Source of all values: a machine-learned model estimating the named method's output, not calculations or measurements. Some random noise has been added.

We report the ML-predicted r2SCAN+rVV10 work of separation after relaxation for the W (110)/monazite-type LaPO4 (010) boundary decorated with an amount of O equivalent to 0.83 ML (remark: this method failed a lab check: a work of adhesion's change between two substrates) as 0.8 J/m2.
In this work, the relaxed film-substrate work of separation for Sn (100)/ZrO2 (210) (polar orthorhombic hafnia type) with an amount of B equivalent to 1.33 ML between film and substrate (remark: not checked against measurements) at the ML-predicted DFT-r2SCAN level is 1.05 J/m2.
The entry for S substituting for Si at the boundary between Si (100) and a film of Gd (remark: an idealized interface) records the ML-predicted DFT-r2SCAN dopant segregation energy (best interface site relative to the semiconductor interior, negative if the interface is preferred) as about -5.7 eV.
The ML-predicted DFT-HSE06 data give the association energy (neutral defects, energy released on pairing) for the C–Sc complex (C_Si–Sc_i) in zinc-blende SiGe (F-43m, No. 216, ordered arrangement of the alloy atoms) as 0.43 eV.
Question: For a substitutional Al atom at the interface of ErSi on Si (110) (remark: an idealized interface), what is the segregation energy (minimum dopant energy over interface sites minus its energy within the semiconductor) in ML-predicted DFT-r2SCAN? Answer: -0.84 eV.
